La4ZnNiSn4 (C2/m); ML-DFT (r2SCAN); sunlight absorbed by an opaque piece 49 %
Rh2Cu6ZnTiSr6 (I-42m, tetragonal); ML-DFT (r2SCAN); sunlight absorbed by an opaque piece 42 %
Rh5Ir9Al6Zr3Y3 (P4/mmm, tetragonal); ML-DFT (r2SCAN); sunlight absorbed by an opaque piece 46 %
Be4Ni12Sb2Pd (P-1, triclinic); ML-DFT (r2SCAN); sunlight absorbed by an opaque piece 37 %